LaHgBa2S4 [P2/m] by ML-r²SCAN+rVV10 -> (ρλ)_max (worst transport axis) 176 ×10⁻¹⁶ Ω m²